Output of a DFT surrogate for possibly hypothetical materials:

ML-HSE06+SOC predicts that the junction between In0.5Ga0.5As0.9375Sb0.0625 and InxAl1−xP (x = 0.9375) grown on InP(001) (remark: this method failed a lab check) has an electron barrier from the first layer into the second of 0.39 eV.
ML-r2SCAN+rVV10 gives amorphous Ag0.53In0.03Ge0.44 (remark: a learned potential made the glass) a formation energy of 0.25 eV/atom.
ML-r2SCAN predicts that Sc2PtAs2 [P6_3mc] has a plasma frequency of 1.54 eV.
ML-r2SCAN predicts that Ba3Ru2O9 [R-3c] (remark: without LO-TO splitting) has a highest zone-center phonon frequency of 742 cm-1.
ML-r2SCAN+D4 predicts that an As2BS2(0001) slab [R-3m] has a surface energy of 0.13 J/m2.
ML-r2SCAN+rVV10 predicts that Y(10-10)/WS2 monolayer has a unrelaxed work of separation of 1.78 J/m².
ML-r2SCAN with hybrid band edges predicts that a-ZnO deposited on Ga2AsP (remark: a learned potential made the glass; this method failed a lab check) has an electron barrier of -0.89 eV.
an ML model of the study of adsorption in HSE06 (starting from r2SCAN's structures) predicts that a Sr3RhGe3(100) slab [Cmcm] has an adsorption energy of OH by HSE06 of -1.79 eV.
ML-r2SCAN predicts that AlZnNiF7 [I-42d] has a formation energy of -2.96 eV/atom.
ML-r2SCAN gives Pd2YCl6 [Pmn2_1] (remark: without LO-TO splitting) a highest zone-center phonon frequency of 324 cm-1.
ML-r2SCAN gives La3Al7Ga14N24 [I-4] an electronic permittivity by r2SCAN of 5.68.
ML-r2SCAN+rVV10 with HSE06 band edges predicts that Fm-3m Ir2P(100) on P42/mnm MnF2(100) (remark: this method failed a lab check) has an electron barrier of 2.79 eV.